Machine-learning estimates, not calculations

According to estimated HSE06, an Y atom occupying a Ga site paired with interstitial Ni in zinc-blende GaAs (F-43m) has a binding energy (positive if they attract) (between neutral defects) of 0.16 eV.

According to ML-HSE06, a complex of substitutional calcium on the boron sublattice and substitutional iodine on the nitrogen sublattice in bulk hexagonal BN (remark: shallow levels aren't counted) has a ε(+1/0) above the valence band maximum of 4.59 eV.

At the ML-predicted HSE06 level, substitutional In on the Cd site and one Li atom in an interstitial position on neighbouring sites in zinc-blende CdTe shows a neutral-state association energy of -0.31 eV.

According to estimated r2SCAN, Te migration by the interstitial mechanism in SnO2 (P42/mnm) (rutile, charge +2) has a migration barrier of 1.04 eV.

According to ML-estimated HSE06, the Al_Hf-Lu_Hf pair in HfO2 (Pca21) (remark: shallow levels aren't counted) has a +2/+1 thermodynamic level below the CBM of 5.69 eV.

At the ML-predicted HSE06 level, interstitial niobium diffusion in Si (Fd-3m) (diamond-cubic, charge +1) shows a kinetic barrier to long-range diffusion of 1.97 eV.

At the ML-estimated HSE06 level, La substituting for Hf in the first coordination shell of Li at a site normally held by Zr in Hf0.5Zr0.5O2 in hafnia's polar orthorhombic form, with Hf and Zr in alternate (001) planes (remark: shallow levels aren't counted) shows a -2/-4 ionization level above the VBM of 2.05 eV.

At the estimated HSE06 level, a nearest-neighbor pair of a Cu_i interstitial and arsenic on the zinc site in zinc-blende ZnSe (F-43m) (remark: shallow levels aren't counted) shows a E(+1/0) − E_VBM of 1.15 eV.